Rough figures, taken from calculations and perturbed at random.

For V_{Zn}-mediated Sn_{Zn} diffusion in ZnSe (F4̄3m, cubic, zinc-blende, net charge 0), the migration barrier (in all three dimensions) expected from approximate r2SCAN meta-GGA is 1.44 eV.
Approximate HSE06 hybrid DFT predicts the migration barrier (in all three dimensions) for Ag migration by the interstitial mechanism in ZnSe (F-43m, zinc-blende, charge +1) to be 0.4 eV.
The short answer is that the approximate r2SCAN meta-GGA migration barrier (within the (0 0 1) plane) for Hf migration by the interstitial mechanism in GeO2 (P42/mnm, rutile, charge +2) (remark: At the lowest form or the saddle a carrier is only weakly bound, and spreads over much of the supercell) is 2.74 eV.
For the migration barrier (within the (1 0 0) plane) of Liᵢ diffusion in ZrO₂ (P2₁/c, monoclinic, monoclinic, singly positive), approximate HSE06 hybrid DFT yields about 0.50 eV.
